Mg on Li's site in LiLa3SnS7 (space group P63) (in the growth that favours it most) was studied in ML-r²SCAN+rVV10 with HSE06 band edges (remark: further charges may be stable), where its formation energy with the Fermi level at midgap equals 0.0 eV.
Within an ML model of the study of a defect (r²SCAN, against HSE06's band edges), an Al_Ti center in Ba7SrTi8O24 (space group I4mm) (remark: further charges may be stable) is found to have a defect formation enthalpy at mid-gap E_F under the growth conditions most favourable to the defect of 0.1 eV.